These calculated values have been blurred a little, so none is exact

Formula	Symmetry	System	Functional	Result
monoclinic HfO2	P21/c	F on O's site next to a vacancy of O	approximate HSE	binding energy (positive if they attract) (F_O(+1) + v_O(0) → F_O–v_O(+1)) 0.12 eV
4H-SiC	P63mc	Cl on C's site next to vanadium (V, which isn't a vacancy) on Si's site	approximate HSE	binding energy (positive if they attract) (between neutral defects) 2.03 eV
Ga1 N1	-	defect pair of a nitrogen self-interstitial and substitutional carbon on the gallium site	approximate HSE	binding energy (positive if they attract) (between neutral defects) 4.43 eV